Calculated results with some random noise added

approximate HSE06 predicts that the C_O-Si_Hf complex in m-HfO2 has an energy lowering upon pairing, C_O(+3) + Si_Hf(0) → C_O–Si_Hf(+3) of 2.99 eV.